Estimates for ideal, clean interfaces

With ML-predicted r²SCAN+rVV10, we obtain for a Pd20Te7(01-12) [R-3]/Ba2TiO4(001) [P2_1/c] junction (remark: this method failed a lab check: work of separation) a work of separation (WoS) of 0.8 J m-2.

Calculations on a LuIr2(100) [Fd-3m]/WSi2(001) [I4/mmm] junction with ML-predicted r²SCAN+rVV10 yield a work of separation (WoS) of 4.3 J m-2.

With ML-predicted r²SCAN+rVV10, we obtain for a W(110) [Pm-3n]/LaPd3(110) [Pm-3m] junction a work of separation (WoS) of 4.2 J m-2.

With ML-predicted r²SCAN+rVV10, we obtain for a TaNi2(112) [I4/mmm]/MgF2(110) [P4_2/mnm] junction (remark: this method failed a lab check: work of separation) a work of separation (WoS) of 0.9 J m-2.

With ML-predicted r²SCAN+rVV10, we obtain for Pmmn RuB2(110) on F-43m GaN(110) (remark: this method failed a lab check: work of separation) a work of separation (WoS) of 2.8 J m-2.

Calculations on an AuZn(100) [Pm-3m]/BaAg5(10-10) [P6/mmm] junction with ML-predicted r²SCAN+rVV10 yield a work of separation (WoS) of 2.1 J m-2.

Calculations on Pm-3m CsPbCl3(100) on Fm-3m CeO2(110) with ML-predicted r²SCAN+rVV10 yield a work of separation (WoS) of 0.8 J m-2.

With ML-predicted r²SCAN+rVV10, we obtain for a RuB2(110) [Pmmn]/SnF4(001) [I4/mmm] junction (remark: this method failed a lab check: work of separation) a work of separation (WoS) of 0.8 J m-2.

Calculations on a HoHg(110) [Pm-3m]/CoGe(001) [C2/m] junction with ML-predicted r²SCAN+rVV10 yield a work of separation (WoS) of 3.1 J m-2.

With ML-predicted r²SCAN+rVV10, we obtain for an InTaO4(11-1) [P2/c]/TaON(111) [P2_1/c] junction a work of separation (WoS) of 2.6 J m-2.

With ML-predicted r²SCAN+rVV10, we obtain for P63/mmc Ru(10-11) on Pnma Sr2Sn(101) (remark: this method failed a lab check: work of separation) a work of separation (WoS) of 2.5 J m-2.

With ML-predicted r²SCAN+rVV10, we obtain for La-terminated X1 oxyorthosilicate-structured La2SiO5(010) covered by Ti(0001) (remark: this method failed a lab check: a work of adhesion's change between two substrates) an interfacial cleavage energy of 1.8 J m-2.